Formula; Symmetry; System; Theory; Remark; Result
Nd2Cu(SO4)2(MoO3)2; #2; 300 K; ML-r2SCAN meta-GGA; -; lattice contribution to the thermal conductivity 1.91 W/m-K
Ag3Si5As6; I-43m; at 300 K; ML-r2SCAN meta-GGA; -; τ_median of heat-conducting phonons 1.71 ps
amorphous Si92C8 at 2.188 g/cm³; -; -; ML-r2SCAN with HSE06's shift; "a learned potential made the glass; this method failed a lab check"; refractive index at 633 nm 4.05
NaAl8Ni6; P42/nmc; -; ML-r2SCAN meta-GGA; -; maximum on-site magnetic moment 0.179 μB